# Predictions of a model fitted to DFT for materials that may not exist (not calculations)

When rhombohedral ordered CsI₀.₆₂₅Br₀.₃₇₅ (R3̄m) is calculated with ML-r2SCAN+rVV10, the hole effective mass m_p* is 3.8 m0.
We ran an ML model of a learned potential on Si₀.₈Al₀.₂O₁.₀₉₃N₀.₅₃₈ glass and found that its specific mass is 2.63 g/cm³.
When 54SiO₂-24.1B₂O₃-16.8La₂O₃-5.1Al₂O₃ glass (mol%) is calculated with ML-r2SCAN+rVV10 (remark: a learned potential made the glass), the Young's modulus is 62 GPa.
When the trigonal KCu₂PSe₄(112̄1) surface (P3₁21) is calculated with ML-DFT (r2SCAN), the ionisation energy is 4.70 eV.
When the tetragonal Ga₂GeH(312) surface (I4/mcm) is calculated with ML-DFT (r2SCAN), the surface energy σ is 0.43 J m⁻².
We ran ML-r2SCAN with HSE06 band edges on the Nb₆C₅/c-BN(001) interface (remark: this method failed a lab check) and found that its Schottky barrier to the conduction band is 3.01 eV.
When the triclinic NbV₆GaMo₄(011̄) surface (P1) is calculated with ML-r2SCAN+rVV10, the workfunction is 4.23 eV.
When the monoclinic Sn₂RuS₄(221) surface (C2/m) is calculated with ML-r2SCAN+rVV10, the workfunction is 4.81 eV.